ML estimates for materials that may not exist (not calculations).

When an Al0.9P0.1O1.6/Si stack is calculated with ML-r2SCAN with hybrid band edges (remark: a learned potential made the glass; this method failed a lab check), the electron barrier is 1.83 eV.

We ran ML-DFT (r2SCAN) on the cesium tantalum phosphide CsTaP2 (C2/c) (temperature: 300) and found that its mean lattice thermal conductivity with one isotope of each element at 300 K by the Boltzmann equation in r2SCAN is 1.49 W/(m K).

When Cs3Te2Se2 (C2/m) is calculated with ML-r2SCAN+rVV10, the predicted band gap is 0.66 eV.

When the barium indium niobium selenide Ba4InNbSe8 (Cmmm) is calculated with ML-DFT (r2SCAN), the static dielectric constant is 35.3.

We ran ML-DFT (r2SCAN) on the tin tungsten oxide SnWO4 (P2_13) and found that its mean electron effective mass is 6.8 m_e.

We ran ML-DFT (r2SCAN) on intermetallic MoPd2 (R3m) and found that its shear modulus is 80 GPa.

We ran ML-r2SCAN with HSE06 band edges on the point defect F_Hf in alpha-HfW2O8 (remark: further charges may be stable) and found that its transition level above valence band (+1/0) is 1.60 eV.

We ran ML-DFT (r2SCAN) on Sr in Mo at 550 K and found that its free energy of segregation to grain boundaries is -2.24 eV.

When amorphous SiO2/HfO2 with a mixed-oxide dipole layer (50% Ta, 50% Tl) is calculated with ML-DFT (r2SCAN) (remark: a learned potential made the glass; this method failed a lab check; the HfO2 is largely crystalline), the threshold shift is -0.667 V.

When the NaCl-type ThP(100)/m-LaVO4(010) interface, coincidence cell 3 is calculated with ML-r2SCAN+rVV10 with HSE06 band edges (remark: this method failed a lab check), the electron barrier is 0.57 eV.

When Hf3Si2GeTeO2 (Pmmm) is calculated with ML-r2SCAN+D4, the bulk modulus is 86 GPa.

We ran ML-r2SCAN+rVV10 with HSE06 band edges on P63/mmc WS2(0001) on Fm-3m SnTe(110) and found that its valence offset (film less substrate) is -1.03 eV.

We ran ML-r2SCAN+rVV10 on C2H6Ir2 (C2/c) and found that its hole mass is 1.15 m_e.

When Ta2CrSbO8 (Cmmm) is calculated with ML-DFT (r2SCAN), the shear modulus is 103 GPa.

We ran ML-hybrid DFT (HSE06) on the point defect Si_As in lanthanum arsenide LaAs2 (P2_1/c) (remark: further charges may be stable) and found that its transition level above valence band (0/-1) is 0.14 eV.

We ran ML-r2SCAN+rVV10 on the hexagonal AuSn(0001)/cubic NaCl(100) interface (remark: this method failed a lab check) and found that its work of separation is 0.34 J/m².